Learned estimates of DFT results for real and hypothetical materials (not calculations):

We ran ML-r2SCAN+rVV10 on amorphous Te77Nb23 oxide (remark: a learned potential made the glass) and found that its E-modulus is 52.0 GPa.
We ran ML-DD-RSH-CAM on Zn-site vanadium in orthorhombic Be1 O4 Zn3 (Pmn2$_{1}$) (remark: further charges may be stable) and found that its donor level (0/1+) above E$_{v}$ is 4.28 eV.
When orthorhombic Mg5 Sc6 Zn1 (Immm) is calculated with ML-r2SCAN meta-GGA, the plasma frequency is 2.96 eV.
When the junction between In$_{0.5}$Ga$_{0.5}$P and Al$_{0.1875}$Ga$_{0.8125}$As$_{0.125}$P$_{0.875}$, coherently strained to (001)-oriented GaAs is calculated with ML-HSE06+SOC (remark: this method failed a lab check), the conduction band offset ΔE$_{c}$ (positive if lower in In$_{0.5}$Ga$_{0.5}$P) is -0.13 eV.